# Neural-network predictions for known or invented materials (not simulated directly)

formula & symmetry & system & theory & remark & result \\
\hline
amorphous Nd0.8Hf0.2O1.37N0.15 gate dielectric on Si3Ge & - & - & ML-r²SCAN with hybrid band edges & a learned potential made the glass; this method failed a lab check; 4f levels left out & electron barrier 1.74 eV \\
Tl(0001)/thortveitite-type Y2Si2O7(110) stack & - & - & ML-r²SCAN+rVV10 & this method failed a lab check & work of separation 0.48 J/m² \\
amorphous Fe65Y19Co9B7 & - & - & ML-r2SCAN & a learned potential made the glass; the modulus is about 15% above a fully relaxed glass's & Young's modulus 93 GPa \\
Al3Sc(111)/delafossite-type CuAlO2(01−12) stack & - & - & ML-r²SCAN+rVV10 with HSE06 band edges & - & electron barrier 1.52 eV \\
Li16NO7 & I-43m & - & ML-r2SCAN & - & formation energy -1.70 eV/atom \\
AlCuHg2Se4 & I-4 & point defect Si_Al & ML-HSE06 & further charges may be stable & transition level above valence band (+1/0) 0.85 eV \\
B2CsLuO6Sr & C2/m & - & ML-HSE06 & - & predicted band gap 5.65 eV \\
Al2BaIn4 & P42/mnm & - & ML-r2SCAN & - & predicted band gap 0.00 eV \\